Rough figures, taken from calculations and perturbed at random.

Next is an In atom occupying a Zn lattice site paired with a missing O atom in zincite (OZn), where approximate PBE0 puts the transition level above valence band (+3/+1) at about 1.02 eV.
Approximate r2SCAN+rVV10 with HSE06 band edges | monolayer SnS on a Td-WTe2 electrode (remark: this method failed a lab check: a barrier's change between two contacts, against spectra) | electron barrier | 1.5 eV
Approximate DFT-HSE06 binding energy (positive if they attract) (F_i(-1) + F_i(0) → F_i–F_i(-1)) for interstitial F paired with interstitial F in cubic In2O3 (remark: F_i–F_i can rearrange into a lower defect; F_i can rearrange into a lower defect): 0.19 eV.
Estimated segregation energy (from the interior of Si) for interfacial Li_i in Si0.75Ge0.25/Si(001) (impurity sheet density 0.84×10¹⁴ cm⁻²) (remark: the alloy is an ordered stand-in) (approximate DFT-r2SCAN): about 0.0 eV.
Within approximate DFT-HSE06, the segregation energy (from the interior of Si) for interfacial Cu_i in Si0.75Ge0.25/Si(110) (impurity sheet density 1.19×10¹⁴ cm⁻²) (remark: the alloy is an ordered stand-in) comes to -0.04 eV.
Applied to an Al atom occupying a Si lattice site paired with interstitial O in β-N4Si3, approximate DFT-r2SCAN gives the transition level above valence band (0/-1) as about 0.42 eV.
Within approximate DFT-r2SCAN, the segregation energy (from the interior of Si) for Zn substituting for Ge or Si at the Ge/Si(111) heterointerface (impurity sheet density 1.95×10¹⁴ cm⁻²) comes to about -0.73 eV.
We consider a Σ27(115) grain boundary in Cu, second form, with C in hole 1 and S for its roomy atom and its tight atom taken out, for which the approximate r2SCAN (Ansatz, relaxing) segregation energy per defect is -0.5 eV.
Approximate DFT-r2SCAN | an interfacial Be impurity occupying the Al, Ga or In site in the In0.5Al0.5P-on-In0.5Ga0.5P(001) heterostructure (impurity sheet density 1.55×10¹⁴ cm⁻²) | segregation energy (from the interior of In0.5Ga0.5P) | 0.07 eV
The value we adopt for the approximate DFT-r2SCAN vacancy formation energy of v_{Cu}-mediated Pt_{Cu} diffusion in fcc Cu (Fm-3m) is 1.1 eV.
The predicted shift of the band offsets (GaP less Si) for GaP on Si(001) with Ge incorporated on Si sites at the interface (impurity sheet density 1.69×10¹⁴ cm⁻²), using approximate DFT-HSE06, is 0.00 eV.
With approximate DFT-HSE06, the segregation energy (from the interior of GaAs) for interfacial O_i in GaAs/Ge(110) (impurity sheet density 1.46×10¹⁴ cm⁻²) is about -0.67 eV.
The conduction offset (film less substrate) that approximate r2SCAN+rVV10 with HSE06 band edges assigns to orthorhombic PdP2O6(010) on a chalcopyrite MgGeP2(001) substrate is 0.4 eV.
Approximate PBE0 | an O atom occupying a N lattice site paired with Si on the N site in beta-N4Si3 (P63/m) | transition level above valence band (-1/-2) | about 4.76 eV
For the metastable transition level below conduction band (0/-1) of a F atom occupying an O lattice site paired with a missing Ti atom in anatase O2Ti (remark: the host may rearrange around F_O–v_Ti(0)), approximate DFT-HSE06 yields 1.4 eV.
